Estimates, from a fitted model

Each compound, then its ML-estimated index n
(NH4)2PbBr6 (space group Fm-3m): 1.93
Rb0.01Cs0.99CoF3: 1.51
KGaS1.9O0.1: 2.00
AgBi0.95Sb0.05Se2: 5.03
K0.9Na0.1AlSiO4: 1.53
Rb2Cu3PdF12: 1.56
Sr2TiPtO6: 2.51
Rb2SiI6: 2.15
Na2PrH4BrO4: 1.65
Mg0.6Ni0.4Ge2O5: 1.85
As2PdRh2S7: 3.61
Sr(HO)2: 1.58
AgErS2: 2.58
La4ScGa3O12: 2.06
Na3MnAsCO7: 1.59
Ag4Be3As3ClO12: 1.81
Ca3Fe2H12O12: 1.76
NbTl3O4: 2.28
Mg0.64Ni0.36O: 1.92
Zn0.986Te0.755Sb0.1813As0.0777 (space group F-43m): 3.05
Sr3Se2O9: 1.69
K2Ca(CF3)2: 1.38
Cs2LiHoCl6: 1.67
AsF3: 1.47
SrAsHO4 (space group P2_1): 1.66
Cs4PdAg2Br10: 1.60
KBrO2.97S0.03: 1.67
CuTiF6: 1.56
Zr6Sc2Be3O18: 2.07
BeVGeO4(OH): 1.82
Cs2NiH12S2O14: 1.50
VPH4O3: 1.83